Machine-learning estimates (not first-principles results).

formula  symmetry  theory  refractive index at long wavelengths
SrMoP2O8  P-3, #147  ML-r2SCAN+U shifted to the HSE06 gap  1.84
V2YbAg2RbO8  P-3m1, #164  ML-r2SCAN shifted to the HSE06 gap  1.90